Machine-learning estimates, not calculations

compound, space group, case, method, remark, result
HfZrO4, Pc, "complex of F at an O site and I replacing an O atom, an ordered alloy", estimated HSE06, -, binding energy (positive if they attract) (F_O(+1) + I_O(+1) → F_O–I_O(+2)) 0.14 eV
InGaZnO4, P2/m, "Zn monovacancy directly beside a vacant Ga site, an ordered alloy", ML-HSE06, shallow levels aren't counted, depth of the -2/-4 level below the CBM 0.64 eV
wurtzite GaN, -, 1NN complex of the Nb_Ga substitutional defect with W occupying one Ga site, estimated HSE06, shallow levels aren't counted, +4/+3 thermodynamic level (from VBM) 0.89 eV
wurtzite ZnO, -, nearest-neighbour configuration of the C interstitial and one Ga atom in place of a host Zn atom, ML-predicted HSE06, shallow levels aren't counted, transition level above valence band (+3/+2) 0.53 eV
CaF2, Fm-3m, B on Ca's site next to a vacancy of Ca, estimated HSE06, -, energy gain upon B_Ca(+1) + v_Ca(-2) → B_Ca–v_Ca(-1) 1.25 eV
MgO, Fm-3m, N on O's site next to interstitial Mn, ML-estimated HSE06, shallow levels aren't counted, 0/-1 charge-state transition energy above the VBM 5.49 eV
4H-SiC, -, single P atom replacing Si adjacent to the Mn-on-C substitution, ML-estimated HSE06, -, stabilization energy of the pair in Mn_C(+1) + P_Si(+1) → Mn_C–P_Si(+2) 0.24 eV
zircon-type HfSiO4, -, N substituting for O next to the Ge-on-Si substitution, ML-estimated HSE06, -, charge-conserving binding energy for Ge_Si(0) + N_O(-1) → Ge_Si–N_O(-1) 0.34 eV
diamond cubic Si, -, Lu on Si's site next to interstitial C, ML-HSE06, -, binding energy (positive if they attract) (Fermi level at the valence band's top) 1.16 eV
cubic Y2O3, -, substitutional P on the Y sublattice beside In on the Y site, surrogate HSE06, -, binding energy of the neutral pair 0.36 eV
monoclinic HfO2, -, single P atom replacing O as a nearest neighbour of one Nb atom in place of a host Hf atom, ML-HSE06, -, charge-conserving binding energy for Nb_Hf(+1) + P_O(+1) → Nb_Hf–P_O(+2) 0.32 eV
Al2O3, R-3c, "interstitial Cr diffusion, corundum, charge +2", surrogate r2SCAN, -, migration energy 3.62 eV
monoclinic ZrO2, -, substitutional C on the Zr site and the Ca-on-Zr substitution on neighbouring sites, estimated HSE06, shallow levels aren't counted, ε(0/-2) − E_V 1.62 eV
beta-Si3N4, -, interstitial Mn beside Zn substituting for Si, ML-estimated HSE06, shallow levels aren't counted, +1/0 thermodynamic level (from VBM) 1.02 eV
wurtzite AlN, -, Fe_Al-Zr_Al pair, surrogate HSE06, -, binding energy for E_F pinned at the conduction band's bottom 0.38 eV
Si2N2O, Cmc21, C_O-H_i complex, ML-predicted HSE06, -, binding energy (positive if they attract) (C_O(-2) + H_i(+1) → C_O–H_i(-1)) 4.4 eV
zinc-blende GaSb, -, single Ga vacancy next to the Na_i defect, surrogate HSE06, -, association energy for v_Ga(-3) + Na_i(+1) → v_Ga–Na_i(-2) 1.11 eV
hexagonal La2O3, -, Mg_La-La_i pair, ML-predicted HSE06, shallow levels aren't counted, 0/-2 ionization level above the VBM 5.11 eV
2H-WS2, P63/mmc, nitrogen in place of one sulfur atom beside an iron atom occupying a tungsten site, ML-predicted HSE06, shallow levels aren't counted, 0/-1 transition level relative to the CBM (downward) 1.21 eV
zinc-blende InP, -, lanthanum replacing an indium atom paired with a lithium atom occupying an indium site, surrogate HSE06, -, binding energy for all-neutral constituents 0.35 eV
GaAs, -, "O on interstitial sites in the -2 charge state, zinc-blende", surrogate r2SCAN, -, migration enthalpy 1.76 eV
rock-salt TiC, -, vacancy-mediated Pt_C (V_C partner), ML-r2SCAN, -, rate-limiting migration barrier 4.35 eV
anatase TiO2, I41/amd, As atom occupying a Ti site next to Y substituting for Ti, ML-predicted HSE06, -, neutral-state association energy 2.82 eV
InGaAs2, -, "F_As–V_As pair [+3], ordered zinc-blende", ML-HSE06, -, migration energy 2.2 eV